Surrogate-model predictions

compound  case  method  remark  result
CuAu-I ordered In0.5Ga0.5As  tungsten–scandium defect pair (W_Ga–Sc_In), an ordered alloy  ML-predicted HSE06 hybrid DFT  shallow levels aren't counted  transition level above valence band (+2/+1) 0.21 eV
monoclinic Ga2O3  tantalum–chlorine defect pair (Ta_Ga–Cl_O)  ML-predicted HSE06 hybrid DFT  -  binding energy (positive if they attract) (Cl_O(+1) + Ta_Ga(+1) → Cl_O–Ta_Ga(+2)) -0.68 eV